Machine-learning estimates, not calculations

Formula  Case  Theory  Remark  Triple donor level (+3/+2) below Ec [eV]
alpha-BeO  F-C pair (F_O–C_O)  estimated HSE06 hybrid DFT  shallow levels aren't counted  7.74